ML-DFT-r2SCAN gives the Tl2IrSe(110) surface [P4/mmm] a WF of 3.83 eV.
ML-DFT-r2SCAN gives the (100) surface of MnFe3C [Pm-3m] a WF of 4.18 eV.